Estimated by a model fitted to DFT

Task: estimate the ML-HSE06 result for a vacancy of Zn next to interstitial Ni in wurtzite ZnO (P63mc).
Answer: binding energy for V_Zn[1-] + Ni_i[1+] -> (V_Zn-Ni_i)[0] (energy released on pairing) 3.58 eV

Task: estimate the ML-estimated HSE06 result for an Y–Sc defect pair (Y_Ga–Sc_Ga) in β-Ga2O3 (C2/m).
Answer: binding energy for neutral pair from neutral constituents (energy released on pairing) 0.05 eV

Task: estimate the ML-estimated HSE06 result for Si on Ti's site next to Y on Ti's site in anatase TiO2 (I41/amd).
Answer: binding energy for Si_Ti[0] + Y_Ti[1+] -> (Si_Ti-Y_Ti)[1+] (energy released on pairing) 0.51 eV

Task: estimate the surrogate HSE06 result for a Zn–In defect pair (Zn_Hf–In_Zr) in ordered Hf0.5Zr0.5O2 (Pc) (an ordered alloy).
Answer: binding energy for In_Zr[1-] + Zn_Hf[0] -> (In_Zr-Zn_Hf)[1-] (energy released on pairing) 0.49 eV

Q: What does estimated HSE06 give for a Ca–Be defect pair (Ca_Ga–Be_Ga) in InGaZnO4 (P2/m) (an ordered alloy)?
A: The binding energy for neutral pair from neutral constituents (energy released on pairing) is 0.94 eV.

Q: What does ML-HSE06 give for a N–Li defect pair (N_i–Li_i) in 3C-SiC?
A: The binding energy for Li_i[1+] + N_i[0] -> (Li_i-N_i)[1+] (energy released on pairing) is 0.76 eV.

Task: estimate the ML-HSE06 result for a Cu–Ca defect pair (Cu_i–Ca_Zn) in zinc-blende ZnSe.
Answer: binding energy for Ca_Zn[0] + Cu_i[1+] -> (Ca_Zn-Cu_i)[1+] (energy released on pairing) 0.21 eV

Task: estimate the ML-estimated HSE06 result for Zr on Sn's site next to interstitial N in rutile SnO2 (P42/mnm).
Answer: binding energy for Zr_Sn[0] + N_i[1-] -> (Zr_Sn-N_i)[1-] (energy released on pairing) 0.55 eV

Q: What does surrogate HSE06 give for Se on O's site next to interstitial O in monoclinic HfO2 (P21/c)?
A: The binding energy for Fermi level at the host's own trapped hole's level (energy released on pairing) is -0.08 eV.

Q: What does ML-predicted HSE06 give for a Cu–Ca defect pair (Cu_i–Ca_Ga) in wurtzite GaN?
A: The binding energy for Ca_Ga[1-] + Cu_i[2+] -> (Ca_Ga-Cu_i)[1+] (energy released on pairing) is 1.43 eV.

Task: estimate the ML-estimated HSE06 result for a K–Si defect pair (K_i–Si_O) in fluorite CeO2.
Answer: binding energy for Si_O[6+] + K_i[1+] -> (Si_O-K_i)[7+] (energy released on pairing) -0.47 eV

Task: estimate the ML-predicted HSE06 result for Ti on Si's site next to Zr on Si's site in β-Si3N4 (P63/m).
Answer: binding energy for Ti_Si[1-] + Zr_Si[0] -> (Ti_Si-Zr_Si)[1-] (energy released on pairing) 0.21 eV

Task: estimate the ML-estimated HSE06 result for a Mn–C defect pair (Mn_i–C_i) in Si-I.
Answer: binding energy for C_i[0] + Mn_i[0] -> (C_i-Mn_i)[0] (energy released on pairing) 2.25 eV

Q: What does surrogate HSE06 give for a F–Y defect pair (F_i–Y_Si) in low quartz (SiO2)?
A: The binding energy for neutral pair from neutral constituents (energy released on pairing) is 1.78 eV.

Q: What does ML-estimated HSE06 give for Mg on Mo's site next to Mn on Mo's site in 2H-MoS2 (P63/mmc)?
A: The binding energy for Fermi level at the conduction band minimum (energy released on pairing) is -0.25 eV.

Q: What does estimated HSE06 give for Ba on La's site next to Cl on O's site in hexagonal La2O3 (P-3m1)?
A: The binding energy for neutral pair from neutral constituents (energy released on pairing) is 4.75 eV.

Q: What does ML-estimated HSE06 give for K on Ge's site next to Mg on Ge's site in rutile GeO2 (P42/mnm)?
A: The binding energy for K_Ge[1+] + Mg_Ge[0] -> (K_Ge-Mg_Ge)[1+] (energy released on pairing) is 2.5 eV.

Q: What does ML-HSE06 give for Ba on Zr's site next to P on O's site in monoclinic ZrO2 (P21/c)?
A: The binding energy for Fermi level in the middle of the gap (energy released on pairing) is 2.23 eV.

Q: What does ML-HSE06 give for a Si–Al defect pair (Si_Sn–Al_Sn) in tetragonal SnO?
A: The binding energy for Fermi level at the valence band maximum (energy released on pairing) is 0.15 eV.

Q: What does ML-HSE06 give for a K–C defect pair (K_i–C_W) in 2H-WS2?
A: The binding energy for C_W[2-] + K_i[1+] -> (C_W-K_i)[1-] (energy released on pairing) is 1.52 eV.

Task: estimate the surrogate HSE06 result for a Li–Cu defect pair (Li_i–Cu_i) in diamond-cubic Ge.
Answer: binding energy for neutral pair from neutral constituents (energy released on pairing) 0.08 eV

Q: What does ML-HSE06 give for a C–Si defect pair (C_i–Si_Ga) in cubic GaAs?
A: The binding energy for Si_Ga[1+] + C_i[1-] -> (Si_Ga-C_i)[0] (energy released on pairing) is 0.87 eV.

Q: What does surrogate HSE06 give for a Ti–Be defect pair (Ti_B–Be_B) in cubic BAs (F-43m)?
A: The binding energy for Be_B[1-] + Ti_B[0] -> (Be_B-Ti_B)[1-] (energy released on pairing) is 0.11 eV.

Q: What does surrogate HSE06 give for a pair made of S at the N position and Zn at the B position in zinc-blende BN?
A: The binding energy for S_N[1+] + Zn_B[0] -> (S_N-Zn_B)[1+] (energy released on pairing) is 0.27 eV.

Q: What does estimated HSE06 give for Se on O's site next to Y on In's site in bixbyite In2O3 (Ia-3)?
A: The binding energy for neutral pair from neutral constituents (energy released on pairing) is -0.17 eV.

Q: What does surrogate HSE06 give for a Cu–C defect pair (Cu_i–C_O) in sapphire (Al2O3)?
A: The binding energy for C_O[3+] + Cu_i[2+] -> (C_O-Cu_i)[5+] (energy released on pairing) is -1.44 eV.

Task: estimate the surrogate HSE06 result for a F–vacancy defect pair (F_i–V_O) in cuprite (Cu2O).
Answer: binding energy for Fermi level at the valence band maximum (energy released on pairing) 1.24 eV

Task: estimate the ML-predicted HSE06 result for B on Al's site next to a vacancy of La in rhombohedral LaAlO3 (R-3c).
Answer: binding energy for B_Al[1+] + V_La[1-] -> (B_Al-V_La)[0] (energy released on pairing) 1.1 eV

Q: What does estimated HSE06 give for N on Se's site next to Zr on W's site in 2H-WSe2 (P63/mmc)?
A: The binding energy for N_Se[1-] + Zr_W[2-] -> (N_Se-Zr_W)[3-] (energy released on pairing) is -0.69 eV.